Neural-network predictions for possibly hypothetical materials (not simulated directly).

ML-r²SCAN predicts that Zr3Ni3Zn (Fd-3m) has a cohesive energy of 5.01 eV/atom.
ML-r²SCAN predicts that Sr₃Y₃VCrFeW (R3m) has a cohesive energy of 3.68 eV/atom.
ML-r²SCAN gives ScSi₂O₆ (C2/m) a cohesive energy of 6.38 eV/atom.
ML-r²SCAN predicts that BaRu2Ga9 (P6/mmm) has a cohesive energy of 3.71 eV/atom.